Task: estimate the ML-r2SCAN result for La2O18Ta3V3 (P21).
Answer: max. phononic bandgap width 128 1/cm

Task: estimate the ML-r2SCAN+U result for Mn3Na14O3Se9Sn (P21).
Answer: max. phononic bandgap width 124 1/cm

Task: estimate the ML-r2SCAN result for O12RuTi6 (R-3).
Answer: max. phononic bandgap width 15 1/cm

Task: estimate the ML-r2SCAN+U result for CaCo6O11 (P63/mmc).
Answer: max. phononic bandgap width 20 1/cm

Task: estimate the ML-r2SCAN+U result for Na14Cu2O9 (P-3).
Answer: max. phononic bandgap width 29 1/cm

Q: What does ML-r2SCAN give for FrH8Tl3 (Pbca)?
A: The max. phononic bandgap width is 811 1/cm.

Q: What does ML-r2SCAN give for Sr2BiSbO6 (P21/c)?
A: The max. phononic bandgap width is 42 1/cm.

Task: estimate the ML-r2SCAN+U+rVV10 result for O6Th2Ti (P212121).
Answer: max. phononic bandgap width 20 1/cm

Task: estimate the ML-r2SCAN+rVV10 result for BaH6O16S4 (P-1).
Answer: max. phononic bandgap width 1315 1/cm

Task: estimate the ML-r2SCAN result for Ag2BaF8 (C2).
Answer: max. phononic bandgap width 167 1/cm

Q: What does ML-r2SCAN give for B2O6PbSn (R-3)?
A: The max. phononic bandgap width is 265 1/cm.

Q: What does ML-r2SCAN+U give for B4CdO7 (Cmcm)?
A: The max. phononic bandgap width is 0 1/cm.